Estimates from a network trained on simulations (not simulated directly):

With ML-r2SCAN+rVV10 with HSE06 band edges, we obtain for an In(101) contact to 1L WS₂ (remark: this method failed a lab check) a Schottky barrier to the conduction band of 0.35 eV.